{"compound": "InSnB4Se12", "space_group": "Cmce", "method": "ML-r²SCAN+rVV10 shifted to the HSE06 gap", "onset of direct absorption at 1 per μm [eV]": 1.43}
{"compound": "YWN3(010)", "space_group": "C2/c", "system": "from the bulk band edges", "method": "ML-r2SCAN meta-GGA", "electron affinity [eV]": 3.39}